The numbers that follow are not calculations or measurements: all are machine-learned estimates of what the specified method would give. Some random noise has been added.

Here the relaxed separation work for a film of Pt(111) on La2O3(0001) with 6.4 atoms of oxygen per square nanometre at the interface (remark: not checked against measurements) is given by ML-predicted r2SCAN as 1.2 J/m2.
Entry for Nb(110) bonded to Mo2C(111) with 5.1e14 carbon atoms per square centimetre in between (remark: not checked against measurements): ML-predicted r2SCAN relaxed film-substrate work of separation = 3.9 J/m2.
Within ML-predicted r2SCAN, the relaxed work of separation (impurity left on the energetically preferred surface) for Zr-terminated ZrB2(0001) covered first with fluorine at a coverage of 0.58 ML and then with Cu(111) (remark: not checked against measurements) comes to 0.0 J/m2.
When the interface between Mo(110) and Ni2Si(100) containing carbon at an areal density of 12.9 nm^-2 (remark: not checked against measurements) is treated with ML-predicted r2SCAN, the film-substrate work of separation (including relaxation, with the impurity remaining on the surface where it is more stable) is 2.18 J/m2.
If you need the separation energy per unit area (after relaxation, impurity kept on the side that minimizes the energy) for LaAlO3(11-20) covered first with 2.5e14 boron atoms per square centimetre and then with TiN(001) (remark: this method failed a lab check: a work of adhesion's change between two substrates), ML-predicted r2SCAN+rVV10 gives about 1.4 J/m2.
The ML-predicted r2SCAN+rVV10 value of the work of adhesion (energy per area to part the interface into relaxed surfaces, leaving the impurity where the energy is lower) for a layer of Ga(010) on a substrate of CaTiO3(001) with boron impurities at 7.3e14 cm⁻² sandwiched between them (remark: this method failed a lab check: a work of adhesion's change between two substrates) is 0.8 J/m2.
System: an interface holding sulfur at a coverage of 1/2 ML between TiN(001) and Ti-terminated TiB2(0001) (remark: this method has passed no lab check, and failed one on pairs that react); functional: ML-predicted r2SCAN+rVV10; relaxed separation energy per unit area: 1.11 J/m2.
For the TiAl(101)-on-Ta2C(01-12) interface carrying oxygen at a dose of 1.1e15 cm^-2 (remark: this method has passed no lab check, and failed one on pairs that react), we find the ML-predicted r2SCAN+rVV10 relaxed work of separation (impurity left on the energetically preferred surface) to be 2.29 J/m2.
Using ML-predicted r2SCAN, we find that the relaxed film-substrate work of separation for the Al(111)/AlF3(01-12) boundary decorated with fluorine at 0.45 monolayer coverage (remark: not checked against measurements) is 1.3 J/m2.
If ML-predicted r2SCAN+rVV10 is used for Cd(0001) deposited over 5.6 atoms of oxygen per square nanometre on tetragonal zirconia-structured HfO2(001) (remark: this method failed a lab check: a work of adhesion's change between two substrates), the resulting work of separation is 1.46 J/m2.
We report the ML-predicted r2SCAN+rVV10 work of separation after relaxation for Au(111) on YOF(0001) with fluorine impurities at 1.0e15 cm⁻² between them (remark: this method failed a lab check: a work of adhesion's change between two substrates) as 1.3 J/m2.
Estimated impurity-modified work of separation for Mo(110) bonded to tetragonal zirconia-structured HfO2(001) with 4.7 atoms of phosphorus per square nanometre in between (remark: this method failed a lab check: a work of adhesion's change between two substrates) (ML-predicted r2SCAN+rVV10): 0.50 J/m2.
The interfacial work of separation (both surfaces relaxed, impurity retained by the one that binds it more strongly) that ML-predicted r2SCAN+rVV10 assigns to In(101) in contact with Mo2N(100) across an interface containing carbon at 0.43 monolayer coverage (remark: this method has passed no lab check, and failed one on pairs that react) is 0.77 J/m2.
